{"formula": "ErCu4Mg8", "sg": "I4/mmm, no. 139", "xc": "ML-DFT (r2SCAN)", "interband contribution to ε2 at 1 eV": 38.8}
{"formula": "Sc8NiSn2", "sg": "C2/m, no. 12", "xc": "ML-DFT (r2SCAN)", "Fermi-level density of states [per eV per atom]": 0.80}
{"formula": "CuAu2Zn8", "sg": "Immm, no. 71", "xc": "ML-DFT (r2SCAN)", "cohesive energy [eV atom⁻¹]": 2.14}
{"formula": "Ba3Ta2CrInS11", "sg": "P21/m, no. 11", "xc": "ML-r2SCAN+rVV10 shifted to the HSE06 gap", "optical anisotropy Δn in the long-wavelength limit": 0.169}
{"formula": "SrIrAs2O8", "sg": "P-3, no. 147", "xc": "ML-r2SCAN shifted to the HSE06 gap", "predicted energy difference ΔE (absorption onset minus band gap) [eV]": 0.073}
{"formula": "Ca3PC17", "sg": "Amm2, no. 38", "xc": "ML-DFT (r2SCAN)", "mean atomic volume [Å^3/atom]": 11.7}
{"formula": "Au4H12F10N2Th2", "sg": "P21/c", "xc": "ML-r2SCAN+rVV10 shifted to the HSE06 gap", "refractive index n (λ → ∞)": 1.85}
{"formula": "RbCaPS4", "sg": "Pnma, no. 62", "case": "at 300 K", "xc": "ML-r2SCAN+rVV10", "polycrystalline lattice thermal conductivity (100 nm grain size) [W/m·K]": 0.60}